These calculated values have been blurred a little, so none is exact

A complex of Al in place of one Si atom and O on the C site in 4H-SiC was studied in approximate HSE06, where its transition level above valence band (0/-1) equals 2.98 eV.

Within approximate HSE06, a complex of Ba in place of one Hf atom and a vacant O site in monoclinic HfO2 (remark: the host may rearrange around Ba_Hf–v_O(+2); a lower state of Ba_Hf–v_O(+2) may be missing) is found to have an energy of the +2/0 transition above the valence band top of 1.02 eV.